# Machine-learning estimates for materials that may not exist

Compound  Method  Result
cubic perovskite CsMgF3  ML-r2SCAN  T_D 391 K
Pm-3m Na3OCl(110) on F-43m CdTe(100)  ML-r2SCAN+rVV10  interface dipole -2.26 eV